Machine-learning estimates, not calculations

According to ML-predicted DFT (r2SCAN), migration of the gallium interstitial in YAG [Ia-3d, cubic] (garnet, charge state +3) has a migration barrier of 0.93 eV. According to ML-DFT (r2SCAN), N migration by the vacancy mechanism in AlAs [F-43m] (zinc-blende, on As's site, paired with a vacancy of As, charge 0) has a migration barrier of 2.61 eV. At the ML-predicted hybrid DFT (HSE06) level, the silver-nitrogen pair (Ag_{C}–N_{C}) in diamond (carbon) shows a binding energy of the complex for EF = Ev + Eg/2 (positive if bound) of 4.66 eV. According to ML-estimated hybrid DFT (HSE06), the zirconium-nickel pair (Zr_{Hf}–Ni_{i}) in hafnium oxide [Pca2_1, orthorhombic] has a binding energy of the complex for neutral defects (positive if bound) of 0.12 eV. At the estimated hybrid DFT (HSE06) level, the vacancy-copper pair (V_{O}–Cu_{i}) in rhombohedral lanthanum aluminate (remark: shallow levels aren't counted) shows a (3+/+) defect level above the top of the valence band of 3.04 eV. At the ML-estimated hybrid DFT (HSE06) level, bromine replacing tellurium adjacent to the vanadium interstitial in cadmium telluride shows a binding energy of the complex for p-type limit, EF = Ev (positive if bound) of -0.59 eV. At the ML-hybrid DFT (HSE06) level, the barium-oxygen pair (Ba_{Zn}–O_{i}) in zinc oxide shows a binding energy of the complex for Ba_{Zn}^× + O_{i}^× → (Ba_{Zn}–O_{i})^× (positive if bound) of 0.22 eV. At the ML-estimated hybrid DFT (HSE06) level, Mo on Ga's site next to interstitial H in beta-Ga2O3 [C2/m] (remark: shallow levels aren't counted) shows a (3+/2+) defect level below the bottom of the conduction band of 2.51 eV. At the ML-estimated hybrid DFT (HSE06) level, the germanium-zinc pair (Ge_{Si}–Zn_{Si}) in 3C-silicon carbide shows a binding energy of the complex for EF = Ev + Eg/2 (positive if bound) of -0.09 eV. According to ML-predicted DFT (r2SCAN), migration of the carbon interstitial in germanium dioxide [P4_2/mnm, tetragonal] (rutile, charge state +4) has a migration barrier of 1.33 eV. According to ML-estimated hybrid DFT (HSE06), Lu on Si's site next to N on Si's site in zinc-blende SiGe [F-43m] (an ordered alloy) has a binding energy of the complex for Lu_{Si}′ + N_{Si}^• → (Lu_{Si}–N_{Si})^× (positive if bound) of 0.9 eV. At the ML-hybrid DFT (HSE06) level, the aluminum-chromium pair (Al_{Si}–Cr_{i}) in α-quartz silica (remark: shallow levels aren't counted) shows a (0/-) defect level above the top of the valence band of 5.92 eV. At the ML-predicted DFT (r2SCAN) level, Pt migration by the interstitial mechanism in LiTaO3 [R3c] (rhombohedral, charge +2) shows a migration barrier of 2.13 eV. At the ML-estimated hybrid DFT (HSE06) level, the boron-beryllium pair (B_{Ge}–Be_{Ge}) in germanium shows a binding energy of the complex for EF = Ev + Eg/2 (positive if bound) of -0.87 eV. At the ML-estimated hybrid DFT (HSE06) level, the bromine-fluorine pair (Br_{O}–F_{i}) in hexagonal lanthanum oxide shows a binding energy of the complex for Br_{O}^• + F_{i}′ → (Br_{O}–F_{i})^× (positive if bound) of 0.57 eV. At the ML-hybrid DFT (HSE06) level, the nitrogen-tungsten pair (N_{Al}–W_{Al}) in aluminum nitride (remark: shallow levels aren't counted) shows a (+/0) defect level above the top of the valence band of 2.67 eV.